Note: every value here is a machine-learned estimate of the named method's result; none was calculated or measured. Some random noise has been added.

The ML-predicted r2SCAN+rVV10 functional places the relaxed work of separation (impurity left on the energetically preferred surface) for Au (111) on W₂C (111) (ζ-Fe2N type) with 6.1 O atoms per square nanometre between them (remark: this method has passed no lab check, and failed one on pairs that react) at 1.1 J/m2.
The predicted work of separation (relaxed separated slabs minus the joined interface, per unit area, with the impurity on its preferred side) for Au (111) deposited over Ti at an areal density of 2.7 nm^-2 on RhSi (001) (FeSi type) (remark: this method has passed no lab check, and failed one on pairs that react), using ML-predicted r2SCAN+rVV10, is about 2.4 J/m2.
For the W (110)/PtCoO₂ (112̄0) (delafossite type) stack with S at 13.9 atoms per nm² between the layers (remark: not checked against measurements), we find the ML-predicted r2SCAN work of separation to be 1.2 J/m2.
At the ML-predicted HSE06 level, the pair binding energy (neutral pair from neutral constituents, > 0 is attractive) for vanadium at a substitutional site neighboring an interstitial Ru atom in Si is about 1.53 eV.
Within ML-predicted r2SCAN, the relaxed work of separation (cost per unit area of detaching the film, with the impurity on the more favourable face) for KCl (001) (rock salt type) coated with Sn (100), with P at 3.4 atoms per nm² at the boundary (remark: not checked against measurements) comes to 0.0 J/m2.
